ML estimates for known or invented materials

[ML-r2SCAN] Ca6Al11SiSn in F-43m, #216: absorption of a small sphere in water (700 to 1350 nm) = 4.77 μm²/μm³
[ML-r2SCAN] KY3Hf2Ta2N8 in P-3m1, #164: interband ε2 (0.5 eV) = 21.6